# Machine-learning estimates for known or invented materials (not calculations)

interface between Ru₃Ir and a-Al₂O₃
functional: ML-r²SCAN
remark: a learned potential made the glass
unrelaxed work of separation: 1.62 J/m²

interface between Os₃Ta and a-SiO₂
functional: ML-r²SCAN
remark: a learned potential made the glass
unrelaxed work of separation: 1.37 J/m²

interface between crystalline NbN and a-Al₂O₃
functional: ML-r²SCAN
remark: a learned potential made the glass
unrelaxed work of separation: 1.59 J/m²

MgPt on amorphous ZrO2
functional: ML-r²SCAN
remark: a learned potential made the glass
unrelaxed work of separation: 2.23 J/m²

interface between Sn₃Zn and a-HfO₂
functional: ML-r²SCAN
remark: a learned potential made the glass
unrelaxed work of separation: 0.57 J/m²

interface between Ba₃W and a-HfO₂
functional: ML-r²SCAN
remark: a learned potential made the glass
unrelaxed work of separation: 2.49 J/m²

interface between Sc₃Mo and a-HfSiO₄
functional: ML-r²SCAN
remark: a learned potential made the glass
unrelaxed work of separation: 3.29 J/m²

largely disordered PtTi on amorphous HfO2 with 2 O/nm² between them
functional: ML-r²SCAN
remark: a learned potential made the glass
unrelaxed work of separation: 4.09 J/m²

interface between Cd₃Pt and a-Al₂O₃
functional: ML-r²SCAN
remark: a learned potential made the glass
unrelaxed work of separation: 0.73 J/m²

interface between crystalline IrCu and a-HfO₂
functional: ML-r²SCAN
remark: a learned potential made the glass
unrelaxed work of separation: 1.36 J/m²

interface between Au₃V and a-Al₂O₃
functional: ML-r²SCAN
remark: a learned potential made the glass
unrelaxed work of separation: 0.85 J/m²

Tc3W on amorphous HfO2
functional: ML-r²SCAN
remark: a learned potential made the glass
unrelaxed work of separation: 2.64 J/m²

interface between FeZr and a-Al₂O₃
functional: ML-r²SCAN
remark: a learned potential made the glass
unrelaxed work of separation: 3.03 J/m²

interface between Mg₃Cd and a-HfO₂
functional: ML-r²SCAN
remark: a learned potential made the glass
unrelaxed work of separation: 1.87 J/m²

interface between GaW and a-HfSiO₄, interfacial oxygen 2 nm⁻²
functional: ML-r²SCAN
remark: a learned potential made the glass
unrelaxed work of separation: 0.89 J/m²

V3Ti on amorphous Al2O3
functional: ML-r²SCAN
remark: a learned potential made the glass
unrelaxed work of separation: 3.55 J/m²

interface between Pd₃Ba and a-ZrO₂
functional: ML-r²SCAN
remark: a learned potential made the glass
unrelaxed work of separation: 1.67 J/m²

crystalline V3Ta on amorphous HfO2 with 4.5 O/nm² between them
functional: ML-r²SCAN
remark: a learned potential made the glass
unrelaxed work of separation: 3.40 J/m²

Mg3La on amorphous Al2O3
functional: ML-r²SCAN
remark: a learned potential made the glass
unrelaxed work of separation: 2.00 J/m²

HfSb on amorphous Al2O3 with 4.5 O/nm² between them
functional: ML-r²SCAN
remark: a learned potential made the glass
unrelaxed work of separation: 2.55 J/m²

interface between crystalline WAlC₂ and a-Al₂O₃, interfacial oxygen 7 nm⁻²
functional: ML-r²SCAN
remark: a learned potential made the glass
unrelaxed work of separation: 2.05 J/m²

Al3Cd on amorphous Al2O3 with 4.5 O/nm² between them
functional: ML-r²SCAN
remark: a learned potential made the glass
unrelaxed work of separation: 2.69 J/m²

interface between Y₃Zr and a-Al₂O₃, interfacial oxygen 7 nm⁻²
functional: ML-r²SCAN
remark: a learned potential made the glass
unrelaxed work of separation: 2.95 J/m²

interface between Ag₃Pt and a-SiO₂
functional: ML-r²SCAN
remark: a learned potential made the glass
unrelaxed work of separation: 0.24 J/m²

Lu3Hf on amorphous Al2O3
functional: ML-r²SCAN
remark: a learned potential made the glass
unrelaxed work of separation: 4.26 J/m²

interface between Tc₃Rh and a-ZrO₂
functional: ML-r²SCAN
remark: a learned potential made the glass
unrelaxed work of separation: 2.46 J/m²

interface between CrPb and a-Al₂O₃, interfacial oxygen 2 nm⁻²
functional: ML-r²SCAN
remark: a learned potential made the glass
unrelaxed work of separation: 0.95 J/m²

interface between largely disordered Au₃Be and a-Al₂O₃, interfacial oxygen 4.5 nm⁻²
functional: ML-r²SCAN
remark: a learned potential made the glass
unrelaxed work of separation: 3.37 J/m²

interface between RhSb and a-Al₂O₃
functional: ML-r²SCAN
remark: a learned potential made the glass
unrelaxed work of separation: 0.12 J/m²

interface between crystalline TaSrN₂ and a-HfO₂, interfacial oxygen 4.5 nm⁻²
functional: ML-r²SCAN
remark: a learned potential made the glass
unrelaxed work of separation: 3.71 J/m²

interface between Pd₃Ta and a-Al₂O₃
functional: ML-r²SCAN
remark: a learned potential made the glass
unrelaxed work of separation: 1.30 J/m²

Ta3Y on amorphous HfSiO4
functional: ML-r²SCAN
remark: a learned potential made the glass
unrelaxed work of separation: 2.44 J/m²